Estimates from a network trained on simulations for materials that may not exist.

We ran ML-r2SCAN meta-GGA on LaGe4 [Imma, orthorhombic] and found that its interband ε2 (5 eV) is 7.80.
We ran ML-r2SCAN meta-GGA on Fe4Ga2B [I4/mcm, tetragonal] and found that its interband ε2 (5 eV) is 9.3.
We ran ML-r2SCAN meta-GGA on Pd4Ge4Bi [I4/mmm] and found that its interband ε2 (5 eV) is 7.43.
We ran ML-r2SCAN meta-GGA on Y4Co3Ga [I-4, tetragonal] and found that its interband ε2 (5 eV) is 5.68.
We ran ML-r2SCAN meta-GGA on YZnAl3 [I4mm, tetragonal] and found that its interband ε2 (5 eV) is 6.49.
We ran ML-r2SCAN meta-GGA on Ba3Sr3In3Fe2Pt5 [Amm2] and found that its interband ε2 (5 eV) is 4.90.
When Sr2Au2AlP [P-6m2, hexagonal] is calculated with ML-r2SCAN meta-GGA, the interband ε2 (5 eV) is 5.85.
When MnPd6Ag [P4/mmm, tetragonal] is calculated with ML-r2SCAN meta-GGA, the interband ε2 (5 eV) is 5.28.
We ran ML-r2SCAN meta-GGA on Y3GaPd12 [P4/mmm, tetragonal] and found that its interband ε2 (5 eV) is 8.9.
When La2Ga2Ge3 [C2/m, monoclinic] is calculated with ML-r2SCAN meta-GGA, the interband ε2 (5 eV) is 9.1.
We ran ML-r2SCAN+rVV10 on YAl2LaSe4 [P2/m] and found that its interband ε2 (5 eV) is 8.9.
We ran ML-r2SCAN meta-GGA on ZrNiCd [P-62m, hexagonal] and found that its interband ε2 (5 eV) is 6.75.
When Sr3Cr2Sb13 [R-3m, rhombohedral] is calculated with ML-r2SCAN+rVV10, the interband ε2 (5 eV) is 6.63.
We ran ML-r2SCAN meta-GGA on In6PtAg [P-6m2, hexagonal] and found that its interband ε2 (5 eV) is 3.21.
When Ba2Zn3Ge [Fmmm, orthorhombic] is calculated with ML-r2SCAN meta-GGA, the interband ε2 (5 eV) is 5.16.
When LaYNi2 [Amm2] is calculated with ML-r2SCAN meta-GGA, the interband ε2 (5 eV) is 5.95.